Estimates, from a fitted model

For each compound: ML-estimated lattice constant a [ångströms]; ML-estimated T_m [kelvin]
RbAlGe [P4/nmm] | 4.421 1038
ScInFe2O6 [P63cm] | 5.080 1903
Gd10RuGe0.6Al2.4 [P63/mmc] | 9.11 1313
Ce2Ru6C5 [P4/mbm] | 6.222 1898
Mn3SbAs [P4/mmm] | 4.199 1192
MgGaGeH [P3m1] | 4.025 742
K2TiSn3Se9 [P63/m] | 9.20 902
ordered Zn0.5Hg0.5S2Fe2O2 [I-4] | 7.48 1209